Estimates for ideal, clean interfaces

With ML-predicted r2SCAN+rVV10, we obtain for the Cu2SiSe3 (010)/Sb2S3 (100) interface a W_sep of 0.34 J/m^2.
Calculations on the NbO (100)/Tc (10-11) interface with ML-predicted r2SCAN+rVV10 yield a W_sep of 4.81 J/m^2.
Calculations on the Zr5Al3C (0001)/CoAl (110) interface with ML-predicted r2SCAN+rVV10 yield a W_sep of 3.63 J/m^2.
With ML-predicted r2SCAN+rVV10, we obtain for the Rh (111)/Co2FeAl (111) interface a W_sep of 4.78 J/m^2.
Calculations on a film of Cu3Au (111) on polar orthorhombic hafnia-structured HfO2 (210) with ML-predicted r2SCAN+rVV10 (remark: this method failed a lab check: a work of adhesion's change between two substrates) yield a W_sep of 1.04 J/m^2.
Calculations on the MoO3 (100)/Mg2Si (110) interface with ML-predicted r2SCAN+rVV10 yield a W_sep of 2.11 J/m^2.
Calculations on the Nb3B2 (100)/TiW (100) [bcc (100)] interface with ML-predicted r2SCAN+rVV10 yield a W_sep of 5.25 J/m^2.
Calculations on a film of Sr (111) on TiB (101) with ML-predicted r2SCAN+rVV10 (remark: this method has passed no lab check, and failed one on pairs that react) yield a W_sep of 2.01 J/m^2.
Calculations on P4/mmm MnPt(001) on I-42d CuAlSe2(110) with ML-predicted r2SCAN+rVV10 (remark: this method failed a lab check: work of separation) yield a W_sep of 1.66 J/m^2.
With ML-predicted r2SCAN+rVV10, we obtain for the ZrSi2 (010)/MgSiN2 (010) interface (remark: this method failed a lab check: work of separation) a W_sep of 2.85 J/m^2.
With ML-predicted r2SCAN+rVV10, we obtain for P42/mnm RuO2(110) on Cmcm VB(010) a W_sep of 4.76 J/m^2.
Calculations on Cmcm ScGe(010) on Pmmn RuB2(100) with ML-predicted r2SCAN+rVV10 yield a W_sep of 2.63 J/m^2.
Calculations on the ZrTe5 (021)/Ti (0001) interface with ML-predicted r2SCAN+rVV10 yield a W_sep of 2.54 J/m^2.
Calculations on the Nb3Pt (110)/Ti3Se4 (10-10) interface with ML-predicted r2SCAN+rVV10 yield a W_sep of 2.53 J/m^2.
Calculations on the Ti2N (210)/Pd2Si (11-21) interface with ML-predicted r2SCAN+rVV10 yield a W_sep of 3.59 J/m^2.
With ML-predicted r2SCAN+rVV10, we obtain for the ThP (100)/Ta2GaC (0001) interface a W_sep of 2.97 J/m^2.
With ML-predicted r2SCAN+rVV10, we obtain for Imma BaAg2(011) on I4/mmm Ba2ZnN2(110) (remark: this method failed a lab check: work of separation) a W_sep of 0.75 J/m^2.
Calculations on the TiAl (001)/SrPd2 (100) interface with ML-predicted r2SCAN+rVV10 yield a W_sep of 3.63 J/m^2.
With ML-predicted r2SCAN+rVV10, we obtain for Li(110) on BaWO4(001) (scheelite structure) (remark: this method failed a lab check: a work of adhesion's change between two substrates) a W_sep of 0.88 J/m^2.
Calculations on the Fe3Al (110)/monoclinic Al2O3 (100) interface with ML-predicted r2SCAN+rVV10 (remark: this method failed a lab check: work of separation) yield a W_sep of 1.03 J/m^2.
With ML-predicted r2SCAN+rVV10, we obtain for the Ag2F (10-10)/Ba2ZnN2 (001) interface (remark: this method failed a lab check: work of separation) a W_sep of 1.58 J/m^2.
Calculations on the YCu5 (11-21)/FeNi3 (111) interface with ML-predicted r2SCAN+rVV10 yield a W_sep of 3.53 J/m^2.
With ML-predicted r2SCAN+rVV10, we obtain for a film of Au (001) on corundum-structured Al2O3 (11−20) (remark: this method failed a lab check: a work of adhesion's change between two substrates) a W_sep of 0.76 J/m^2.
Calculations on Zn(0001) on Cu2O(111) (cuprite structure) with ML-predicted r2SCAN+rVV10 (remark: this method failed a lab check: a work of adhesion's change between two substrates) yield a W_sep of 1.3 J/m^2.
Calculations on the trigonal GeO2 (10-10)/Ge2Sb2Te5 (0001) interface with ML-predicted r2SCAN+rVV10 yield a W_sep of 0.74 J/m^2.
With ML-predicted r2SCAN+rVV10, we obtain for R-3m PdCoO2(01-12) on Pnma Ca2Ge(001) (remark: this method failed a lab check: work of separation) a W_sep of 1.87 J/m^2.
Calculations on Fm-3m Pt(100) on Im-3m Ir3Ge7(100) with ML-predicted r2SCAN+rVV10 yield a W_sep of 3.87 J/m^2.
With ML-predicted r2SCAN+rVV10, we obtain for Fm-3m Rh(111) on P63/mcm Hf5Ge3(0001) a W_sep of 4.52 J/m^2.
With ML-predicted r2SCAN+rVV10, we obtain for the Ni3Si (110)/Re (0001) interface a W_sep of 5.17 J/m^2.